These calculated values have been blurred a little, so none is exact

H_i-Ba_Hf in monoclinic hafnium oxide was studied in approximate HSE06 (remark: the host may rearrange around Ba_Hf(0)), where its binding energy for neutral pair from neutral constituents (energy cost of separating the pair) equals 4.29 eV.
Within approximate HSE06, Ga_i-Fe_Ga in GaN (gallium nitride) (remark: Fe_Ga–Ga_i(+2) has rearranged away from the named sites) is found to have a binding energy for (Fe_Ga-Ga_i)•• from Fe_Ga× + Ga_i•• (energy cost of separating the pair) of 3.4 eV.